Surrogate-model predictions

ML-r²SCAN+rVV10 predicts that a cubic LuMg(110)/CsCl-type TlCl(100) stack (remark: this method failed a lab check: work of separation) has a work of separation of 0.55 J/m².
ML-r²SCAN+rVV10 predicts that a hexagonal Co(10-10)/rhombohedral CaCO3(10-14) stack (remark: this method failed a lab check: work of separation) has a work of separation of 1.16 J/m².
ML-r²SCAN+rVV10 predicts that a hexagonal Ho(0001)/tetragonal Mn2Au(001) stack has a work of separation of 3.21 J/m².
ML-r²SCAN+rVV10 gives a tetragonal Hf5Te4(110)/tetragonal TaP(001) stack a work of separation of 2.59 J/m².
ML-r²SCAN+rVV10 predicts that F-43m ScPtSb(110) on I41/a CaWO4(101) has a work of separation of 0.92 J/m².
ML-r²SCAN+rVV10 predicts that P212121 KAs(001) on F-43m Li2AgSb(100) has a work of separation of 0.73 J/m².
ML-r²SCAN+rVV10 predicts that an orthorhombic Pd2B(110)/orthorhombic Ta3S2(010) stack has a work of separation of 0.93 J/m².
ML-r²SCAN+rVV10 predicts that Pnnm PtO2(010) on F-43m BN(110) has a work of separation of 2.2 J/m².
ML-r²SCAN+rVV10 gives a monoclinic Pt3Si(11-1)/β-Ta2N(10-10) stack a work of separation of 4.12 J/m².
ML-r²SCAN+rVV10 predicts that Pnma P2O5(100) on Fm-3m ZrO2(110) has a work of separation of 0.59 J/m².
ML-r²SCAN+rVV10 gives a hexagonal ZrNi3(10-10)/cubic YB12(100) stack a work of separation of 4.51 J/m².
ML-r²SCAN+rVV10 predicts that a hexagonal NbAu2(10-11)/orthorhombic Co2Si(101) stack has a work of separation of 3.74 J/m².